RuPd/a-HfO2 gate stack by ML-r²SCAN (remark: a learned potential made the glass) => unrelaxed W_ad 1.4 J/m2